* W6TaTi (space group P4/mmm, #123): ML-r²SCAN spin-orbit-corrected formation energy per atom -0.1 eV per atom
* RbSb (space group P212121): ML-r²SCAN+rVV10 spin-orbit-corrected formation energy per atom -0.6 eV per atom